Task: estimate the ML-r²SCAN+rVV10 result for Al4SiAg3As2Se13 [R-3m].
Answer: formation energy with spin-orbit coupling -0.49 eV/atom

Task: estimate the ML-DFT (r2SCAN) result for MgPt12In3 [C2/m].
Answer: formation energy with spin-orbit coupling -0.43 eV/atom

Task: estimate the ML-DFT (r2SCAN) result for tetragonal In2Sn19Te16N3 [I422].
Answer: formation energy with spin-orbit coupling -0.16 eV/atom

Q: What does ML-DFT (r2SCAN) give for orthorhombic TaMnFeAs4 [Pnma]?
A: The formation energy with spin-orbit coupling is -0.27 eV/atom.

Q: What does ML-DFT (r2SCAN) give for orthorhombic Ti3RhZn2 [Pnna]?
A: The formation energy with spin-orbit coupling is -0.41 eV/atom.

Q: What does ML-DFT (r2SCAN) give for hexagonal LaTiGa [P6_3mc]?
A: The formation energy with spin-orbit coupling is -0.39 eV/atom.

Task: estimate the ML-r²SCAN+rVV10 result for monoclinic MgAgAsSe3 [P2_1/m].
Answer: formation energy with spin-orbit coupling -0.47 eV/atom

Task: estimate the ML-r²SCAN+rVV10 result for cubic NaPr3Te4 [Pm-3m].
Answer: formation energy with spin-orbit coupling -1.66 eV/atom

Task: estimate the ML-r²SCAN+rVV10 result for cubic Na6SrI8 [Fm-3m].
Answer: formation energy with spin-orbit coupling -1.58 eV/atom

Task: estimate the ML-DFT (r2SCAN) result for orthorhombic ZrAu5 [Cmmm].
Answer: formation energy with spin-orbit coupling -0.34 eV/atom

Q: What does ML-DFT (r2SCAN) give for orthorhombic NaPu4O12 [Immm]?
A: The formation energy with spin-orbit coupling is -2.71 eV/atom.

Task: estimate the ML-r²SCAN+rVV10 result for monoclinic MgTiTe4 [P2/m].
Answer: formation energy with spin-orbit coupling -0.68 eV/atom